These calculated values have been blurred a little, so none is exact

## bixbyite In2O3, nearest-neighbor Ga(In)–O(i) pair
approximate hybrid DFT (HSE06) results
binding energy (positive if they attract) (Ga_In(0) + O_i(0) → Ga_In–O_i(0)): 0.69 eV

## ordered Hf0.5Zr0.5O2 (space group No. 7), nearest-neighbor Al(Hf)–H(i) pair, atomically ordered alloy
approximate hybrid DFT (HSE06) results
binding energy (positive if they attract) (Al_Hf(-1) + H_i(-1) → Al_Hf–H_i(-2)): 0.03 eV